| formula | space group | case | theory | remark | (+1/0) charge transition level above the VBM [eV] |
|---|---|---|---|---|---|
| Ge₂N₂O | Cmc2₁, no. 36 | cerium replacing germanium | ML-DFT-r2SCAN | further charges may be stable | 0.61 |
| CaIn2O4 | Fd-3m | La on Ca's site | ML-r2SCAN with HSE06 band edges | further charges may be stable | 3.55 |
| 3C-aluminium nitride | - | Si-on-N substitution (Si_N) | ML-DFT-HSE06 | further charges may be stable | 2.31 |
| LuAlTeO6 | P-31c | Te vacancy | ML-r2SCAN with HSE06 band edges | further charges may be stable | 2.10 |